Rough figures, taken from calculations and perturbed at random

{"formula": "monoclinic HfO2", "sg": "P21/c", "case": "Ca on Hf's site next to In on Hf's site", "xc": "approximate HSE", "remark": "the host may rearrange around Ca_Hf–In_Hf(-1)", "(-/3-) level relative to the valence band maximum [eV]": 1.73}
{"formula": "4H-silicon carbide", "case": "(Cl_C + V_C) complex", "xc": "approximate HSE", "remark": "Cl_C–v_C(+1) has rearranged away from the named sites", "(2+/+) level relative to the valence band maximum [eV]": 1.74}
{"formula": "IGZO", "sg": "#10", "case": "(Al_Ga + Fᵢ) complex, ordered alloy phase", "xc": "approximate HSE", "remark": "Al_Ga–F_i can rearrange into a lower defect", "(0/-) level relative to the valence band maximum [eV]": 1.52}
{"formula": "zinc-blende SiGe", "sg": "F-43m", "case": "B on Si's site next to a vacancy of Ge, an ordered alloy", "xc": "approximate HSE", "remark": "B_Si–v_Ge(-1) can rearrange into a lower defect; B_Si–v_Ge(-2) can rearrange into a lower defect", "(-/2-) level relative to the valence band maximum [eV]": 0.84}
{"formula": "magnesia", "case": "(B_Mg + Na_Mg) complex", "xc": "approximate HSE", "(0/-) level relative to the valence band maximum [eV]": 6.99}
{"formula": "wurtzite GaN", "sg": "P63mc", "case": "Fe on Ga's site next to a vacancy of N", "xc": "approximate HSE", "(+/0) level relative to the valence band maximum [eV]": 1}
{"formula": "indium(III) phosphide", "case": "(Be_In + P_In) complex", "xc": "approximate HSE", "(0/-) level relative to the valence band maximum [eV]": 1.56}
{"formula": "theta-aluminum oxide", "case": "(Ga_Al + N_O) complex", "xc": "approximate HSE", "(3+/+) level relative to the valence band maximum [eV]": 0.35}